Machine-learning estimates, not calculations

estimated r2SCAN+rVV10 gives P4/mmm SrNb4O6(001) on Fd-3m Fe3O4(100) an interface separation energy of 1.99 J/m².